Estimates from a network trained on simulations for possibly hypothetical materials

orthorhombic Sc$_{6}$Ge$_{5}$Al (Cmmm) by ML-r2SCAN → plasma frequency 3.41 eV
hexagonal PbInNbHf$_{3}$C$_{2}$ (P$\bar{6}$m2) by ML-r2SCAN → plasma frequency 4.18 eV
V4Al3C2 (P-6m2) by ML-r2SCAN → plasma frequency 3.24 eV
orthorhombic RhV$_{15}$B$_{16}$ (Pmm2) by ML-r2SCAN → plasma frequency 3.14 eV
hexagonal FeCo$_{5}$ (P$\bar{6}$2m) by ML-r2SCAN → plasma frequency 6.55 eV
monoclinic Co$_{15}$Fe$_{2}$BeHf (C2/m) by ML-r2SCAN → plasma frequency 3.99 eV
trigonal ScYLaP$_{3}$ (P3) by ML-r2SCAN+rVV10 → plasma frequency 0.96 eV
tetragonal Rh$_{9}$Pt$_{8}$Ir$_{2}$Ni$_{2}$Sc (P4mm) by ML-r2SCAN → plasma frequency 4.92 eV
tetragonal Au$_{2}$YC$_{2}$ (I4/mmm) by ML-r2SCAN → plasma frequency 5.24 eV
Pt2S3 (R-3m) by ML-r2SCAN+rVV10 → plasma frequency 2.73 eV
cubic HfZrTiSiNi$_{8}$ (F$\bar{4}$3m) by ML-r2SCAN → plasma frequency 2.64 eV
tetragonal CsRu$_{6}$Mg (P4/mmm) by ML-r2SCAN → plasma frequency 3.98 eV
tetragonal Mn$_{2}$Ni$_{9}$Cr (P4/mmm) by ML-r2SCAN → plasma frequency 3.82 eV
tetragonal Zn$_{4}$Mo$_{5}$ (I4/m) by ML-r2SCAN → unscreened plasma frequency ω$_{p}$ from the r²SCAN functional 3.42 eV
Pd2AuPb (P4/mmm) by ML-r2SCAN → plasma frequency 5.30 eV
monoclinic La$_{4}$CrSe$_{2}$Ti (P2/m) by ML-r2SCAN+rVV10 → plasma frequency 1.88 eV
rhombohedral LiGe$_{4}$Se$_{8}$ (R$\bar{3}$m) by ML-r2SCAN+rVV10 → plasma frequency 2.51 eV
Ca14Co3Pt3Au3 (P-31m) by ML-r2SCAN → plasma frequency 1.80 eV
K3Os2P3 (P21/m) by ML-r2SCAN → plasma frequency 1.72 eV
orthorhombic In$_{2}$RhLa (Cmcm) by ML-r2SCAN → plasma frequency 3.75 eV
ScHf5Ru4 (P4/mmm) by ML-r2SCAN → plasma frequency 2.95 eV
Ti4Bi3 (I-43d) by ML-r2SCAN → plasma frequency 1.63 eV
monoclinic Ba$_{12}$Ga$_{3}$Si$_{2}$Pd (C2/c) by ML-r2SCAN → plasma frequency 1.13 eV
tetragonal Sc$_{5}$P$_{4}$S (I4/m) by ML-r2SCAN → plasma frequency 3.74 eV